Surrogate-model predictions

Task: estimate the estimated r2SCAN+rVV10 result for Pm-3m HoTl(110) on I4/m Hf5Te4(110).
Answer: work of separation 1.4 J/m²

Task: estimate the estimated r2SCAN+rVV10 result for SrMg (100) on top of BaSnO₃ (100) (remark: this method failed a lab check: work of separation).
Answer: work of separation 3.31 J/m²

Q: What does estimated r2SCAN+rVV10 give for Au (001)/TiC (110) (remark: this method has passed no lab check, and failed one on pairs that react)?
A: The work of separation is 2.86 J/m².

Task: estimate the estimated r2SCAN+rVV10 result for Hf₂S (0001) on top of Tc (101̄0).
Answer: work of separation 4.87 J/m²

Q: What does estimated r2SCAN+rVV10 give for Sr (101̄0) on top of Re (0001)?
A: The work of separation is 2.26 J/m².

Task: estimate the estimated r2SCAN+rVV10 result for Zr₉S₂ (101) on top of TiAl₃ (112).
Answer: work of separation 2.9 J/m²

Q: What does estimated r2SCAN+rVV10 give for AlP (111)A on top of Dy₂O₂Te (101)?
A: The work of separation is 1.36 J/m².

Q: What does estimated r2SCAN+rVV10 give for BiOBr (001) on top of RbN₃ (001)?
A: The work of separation is 0.23 J/m².

Task: estimate the estimated r2SCAN+rVV10 result for LaRh (010) on top of LaPt₂ (111).
Answer: work of separation 2.08 J/m²

Q: What does estimated r2SCAN+rVV10 give for Pt₃Si (101̄) on top of LaCrO₃ (100) (remark: this method failed a lab check: work of separation)?
A: The work of separation is 1.99 J/m².

Q: What does estimated r2SCAN+rVV10 give for BAs (111)B on top of CrGeTe₃ (0001)?
A: The work of separation is 0.42 J/m².

Q: What does estimated r2SCAN+rVV10 give for P6/mmm YB2(10-11) on Fm-3m LaSe(100)?
A: The work of separation is 1.31 J/m².

Task: estimate the estimated r2SCAN+rVV10 result for TiRe (100) on top of Al (100).
Answer: work of separation 5.21 J/m²

Q: What does estimated r2SCAN+rVV10 give for hexagonal GaN (0001)A on top of cubic C (111)?
A: The work of separation is 3.95 J/m².

Q: What does estimated r2SCAN+rVV10 give for P-3m1 Sb2Te(0001) on Fd-3m Si(110) (remark: this method failed a lab check: work of separation)?
A: The work of separation is 0.98 J/m².

Task: estimate the estimated r2SCAN+rVV10 result for PtSi (101) on top of FePt (001).
Answer: work of separation 3.69 J/m²

Q: What does estimated r2SCAN+rVV10 give for Mo(110) on Ti2N(101) (anti-rutile structure) (remark: this method has passed no lab check, and failed one on pairs that react)?
A: The work of separation is 3.79 J/m².

Q: What does estimated r2SCAN+rVV10 give for DyH₂ (111) on top of Zr₂Ni (101)?
A: The work of separation is 2.06 J/m².

Task: estimate the estimated r2SCAN+rVV10 result for ZrGe₂ (021) on top of LaPd₃ (110).
Answer: work of separation 2.91 J/m²

Q: What does estimated r2SCAN+rVV10 give for Lu (0001) on top of SrMg₂Sb₂ (0001) (remark: this method failed a lab check: work of separation)?
A: The work of separation is 1.51 J/m².

Task: estimate the estimated r2SCAN+rVV10 result for NiAl (110)/HfGeO₄ (112) (remark: this method failed a lab check: a work of adhesion's change between two substrates).
Answer: work of separation 1.66 J/m²

Task: estimate the estimated r2SCAN+rVV10 result for Nb (110)/corundum-type Ga₂O₃ (112̄0) (remark: this method failed a lab check: a work of adhesion's change between two substrates).
Answer: work of separation 3.35 J/m²

Q: What does estimated r2SCAN+rVV10 give for P63/mmc Ti2InN(0001) on R-3 Ba2BiSbO6(10-11) (remark: this method failed a lab check: work of separation)?
A: The work of separation is 3.45 J/m².

Task: estimate the estimated r2SCAN+rVV10 result for GaP (110) on top of ZnGeN₂ (010).
Answer: work of separation 1.77 J/m²

Task: estimate the estimated r2SCAN+rVV10 result for Na (100) on top of MnPd (110).
Answer: work of separation 1.37 J/m²

Task: estimate the estimated r2SCAN+rVV10 result for FeSn (101̄0) on top of AuZn (111).
Answer: work of separation 2.03 J/m²

Q: What does estimated r2SCAN+rVV10 give for Co₂MnGa (110) on top of IrO₂ (100)?
A: The work of separation is 3.66 J/m².

Task: estimate the estimated r2SCAN+rVV10 result for Tm (0001) on top of NbB (010).
Answer: work of separation 3.62 J/m²

Q: What does estimated r2SCAN+rVV10 give for P63/mmc CuS(0001) on Fm-3m KF(100) (remark: this method failed a lab check: work of separation)?
A: The work of separation is 0.41 J/m².

Q: What does estimated r2SCAN+rVV10 give for Cu₃PSe₄ (010) on top of KLaS₂ (101̄4)?
A: The work of separation is 0.43 J/m².

Task: estimate the estimated r2SCAN+rVV10 result for Ti₅Se₄ (100) on top of AlGaAs₂ (112) [zincblende (110)] (remark: this method failed a lab check: work of separation).
Answer: work of separation 0.39 J/m²

Q: What does estimated r2SCAN+rVV10 give for Fe₃C (010) on top of YPt₂ (111)?
A: The work of separation is 3.85 J/m².